Surrogate-model predictions

When YB2(11-20) on a SrNbO3(010) substrate is calculated with ML-r²SCAN+rVV10, the W_sep is 2.16 J m⁻².
When SrAg5(0001) on a Ta2Ni(110) substrate is calculated with ML-r²SCAN+rVV10, the W_sep is 2.96 J m⁻².
When Co2MnSi(111) on a Pt3Te4(0001) substrate is calculated with ML-r²SCAN+rVV10, the W_sep is 2.53 J m⁻².
We ran ML-r²SCAN+rVV10 on LaInO3(001) on a Bi2Al4O9(100) substrate and found that its W_sep is 0.67 J m⁻².
We ran ML-r²SCAN+rVV10 on BeS(110) on a HgCdO2(100) substrate and found that its W_sep is 1.07 J m⁻².
When bcc W(110) on a RbDyO2(10-14) substrate is calculated with ML-r²SCAN+rVV10 (remark: this method failed a lab check: work of separation), the W_sep is 1.33 J m⁻².
We ran ML-r²SCAN+rVV10 on ZrGe2(010) on a MnTiO3(01-12) substrate (remark: this method failed a lab check: work of separation) and found that its W_sep is 2.25 J m⁻².
We ran ML-r²SCAN+rVV10 on P63/mmc RhTe(10-10) on P21/c MoO2(010) and found that its W_sep is 0.38 J m⁻².
When BP(100) on a SnSe2(0001) substrate is calculated with ML-r²SCAN+rVV10, the W_sep is 1.49 J m⁻².
When Ag(001) on NbC(001) (rock salt structure) is calculated with ML-r²SCAN+rVV10 (remark: this method has passed no lab check, and failed one on pairs that react), the W_sep is 1.66 J m⁻².
We ran ML-r²SCAN+rVV10 on YB2(11-20) on an Y3Ge4(001) substrate and found that its W_sep is 2.2 J m⁻².
We ran ML-r²SCAN+rVV10 on P63/mcm Hf5Si3(0001) on P-3m1 La2O3(0001) (remark: this method failed a lab check: work of separation) and found that its W_sep is 1.91 J m⁻².
When Ti3O(10-10) on a GeF2(101) substrate is calculated with ML-r²SCAN+rVV10 (remark: this method failed a lab check: work of separation), the W_sep is 2.8 J m⁻².
We ran ML-r²SCAN+rVV10 on P63/mmc Co(0001) on P63/mmc MnTe(0001) (remark: this method failed a lab check: work of separation) and found that its W_sep is 1.43 J m⁻².
When NbAs2(001) on a BaSnO3(110) substrate is calculated with ML-r²SCAN+rVV10 (remark: this method failed a lab check: work of separation), the W_sep is 2.78 J m⁻².
We ran ML-r²SCAN+rVV10 on HfMo2(110) on a Bi4Se3(0001) substrate and found that its W_sep is 3.06 J m⁻².
We ran ML-r²SCAN+rVV10 on KNdS2(10-14) on a CeO2(110) substrate and found that its W_sep is 0.84 J m⁻².
When Pm-3m BaNbO3(100) on P4/nmm LaSF(101) is calculated with ML-r²SCAN+rVV10 (remark: this method failed a lab check: work of separation), the W_sep is 1.37 J m⁻².
We ran ML-r²SCAN+rVV10 on P-6m2 MoP(10-10) on Pm-3n W(100) and found that its W_sep is 4.77 J m⁻².
When PtSe2(0001) on a GaSe(0001) (P63/mmc) substrate is calculated with ML-r²SCAN+rVV10 (remark: this method failed a lab check: work of separation), the W_sep is 0.33 J m⁻².
When Pd3Sn(100) on a Ni2In3(01-11) substrate is calculated with ML-r²SCAN+rVV10, the W_sep is 2.93 J m⁻².
When Cmcm YSi(111) on P4/mmm Ba2Nb5O9(001) is calculated with ML-r²SCAN+rVV10, the W_sep is 1.24 J m⁻².
When I41md NbAs(001) on P42/mnm TaO2(100) is calculated with ML-r²SCAN+rVV10, the W_sep is 2.71 J m⁻².
We ran ML-r²SCAN+rVV10 on Pd(001)/AlN(10−10) (remark: this method failed its lab check) and found that its W_sep is 2.84 J m⁻².
When ThRh3(111) on a Ta5Ge3(101) substrate is calculated with ML-r²SCAN+rVV10, the W_sep is 4.27 J m⁻².
When As(0001) on an In(110) substrate is calculated with ML-r²SCAN+rVV10, the W_sep is 0.51 J m⁻².
When Pm-3m Ti3AlN(100) on P213 CoSi(100) is calculated with ML-r²SCAN+rVV10, the W_sep is 3.32 J m⁻².
We ran ML-r²SCAN+rVV10 on Cmcm SrSn(001) on P-3m1 ZrSe2(0001) (remark: this method failed a lab check: work of separation) and found that its W_sep is 0.71 J m⁻².
We ran ML-r²SCAN+rVV10 on cubic GeTe(100) on a PbBrF(001) substrate and found that its W_sep is 0.41 J m⁻².
We ran ML-r²SCAN+rVV10 on PdGa(111) on an AlB2-type YSi2(11-20) substrate and found that its W_sep is 2.72 J m⁻².
We ran ML-r²SCAN+rVV10 on Pm-3n Nb3Au(100) on Pca21 ZrO2(100) (remark: this method failed a lab check: work of separation) and found that its W_sep is 2.71 J m⁻².
When I41md NbAs(001) on P-43m Cu3NbS4(100) is calculated with ML-r²SCAN+rVV10 (remark: this method failed a lab check: work of separation), the W_sep is 2.27 J m⁻².